These calculated values have been blurred a little, so none is exact

[approximate HSE06 hybrid DFT] quartz (SiO2) (#154), Zr_Si–S_O center (remark: some electrons of S_O–Zr_Si(-2) may be the host's own): binding energy (positive if they attract) (S_O(0) + Zr_Si(-1) + e⁻ → S_O–Zr_Si(-2)) = 1.1 eV
[approximate HSE06 hybrid DFT] wurtzite GaN (P63mc), Cd on Ga's site next to interstitial H: binding energy (positive if they attract) (Cd_Ga(-1) + H_i(+1) → Cd_Ga–H_i(0)) = 1.34 eV
[approximate HSE06 hybrid DFT] wurtzite AlN (P63mc), Si on Al's site next to a vacancy of N: binding energy (positive if they attract) (Si_Al(+1) + v_N(-1) → Si_Al–v_N(0)) = 1.32 eV
[approximate HSE06 hybrid DFT] rock-salt MgO, Ti_Mg–N_O center: transition level above valence band (+2/+1) = 0.48 eV
[approximate HSE06 hybrid DFT] ZrO2 (P21/c), Sn migration by the interstitial mechanism, monoclinic, charge +4: migration barrier (along [1 0 1]) = 1.9 eV
[approximate HSE06 hybrid DFT] baddeleyite-type HfO2, N_i (remark: N_i can rearrange into a lower defect): transition level above valence band (+3/+2) = 0.69 eV
[approximate HSE06 hybrid DFT] BN (F-43m), As migration by the vacancy mechanism, zinc-blende, on N's site, paired with a vacancy of N, charge +1: migration barrier (in all three dimensions) = 7.08 eV
[approximate HSE06 hybrid DFT] diamond cubic Si (Fd-3m), Sb on Si's site next to interstitial C: binding energy (positive if they attract) (between neutral defects) = 0.29 eV
[approximate HSE06 hybrid DFT] α-Al2O3 (R-3c), interstitial H next to interstitial H: binding energy (positive if they attract) (H_i(-1) + H_i(+1) → H_i–H_i(0)) = 3.38 eV
[approximate HSE06 hybrid DFT] zinc-blende GaAs, Sn_Ga–Cu_Ga center: transition level above valence band (0/-1) = 0.89 eV
[approximate HSE06 hybrid DFT] monoclinic ordered Hf0.5Zr0.5O2 (#7), Ti_Hf–Al_Zr center, compositionally ordered alloy (remark: the host may rearrange around Al_Zr–Ti_Hf(+1)): transition level above valence band (+1/0) = 0.71 eV
[approximate HSE06 hybrid DFT] C (Fd-3m), Be on C's site next to interstitial C (remark: Be_C–C_i(+2) has rearranged away from the named sites; Be_C–C_i(0) has rearranged away from the named sites): transition level above valence band (+2/0) = 2.73 eV
[approximate HSE06 hybrid DFT] wurtzite ZnO (#186), Li_Zn–Ag_Zn center: transition level above valence band (-1/-2) = 1.29 eV
[approximate HSE06 hybrid DFT] 4H-SiC, Si_C–Ga_Si center (remark: Ga_Si–Si_C can rearrange into a lower defect): binding energy (positive if they attract) (Ga_Si(-1) + Si_C(+1) → Ga_Si–Si_C(0)) = 0.81 eV
[approximate HSE06 hybrid DFT] beta-Ga2O3 (#12), Li_i–Li_Ga center: binding energy (positive if they attract) (between neutral defects) = 4.06 eV
[approximate HSE06 hybrid DFT] tetragonal ZrSiO4 (#141), V_Zr–F_O center: transition level above valence band (-1/-3) = 1.84 eV
[approximate HSE06 hybrid DFT] alpha-Ge, Si_Ge–C_Ge center: binding energy (positive if they attract) (between neutral defects) = 0.05 eV